Rough figures, taken from calculations and perturbed at random

germanium-I, nearest-neighbor Si_Ge–Si_Ge pair / approximate HSE06 hybrid DFT / binding energy (positive if they attract) (Fermi level at mid-gap) -0.29 eV
ordered Hf0.5Zr0.5O2 (Pc), nearest-neighbor Mg_Hf–Y_Hf pair, alloy with ordered site occupancy / approximate HSE06 hybrid DFT (remark: Mg_Hf–Y_Hf can rearrange into a lower defect; the host may rearrange around Mg_Hf(+1); a lower state of Mg_Hf(+1) may be missing) / binding energy (positive if they attract) (Mg_Hf(+1) + Y_Hf(-1) → Mg_Hf–Y_Hf(0)) 1.39 eV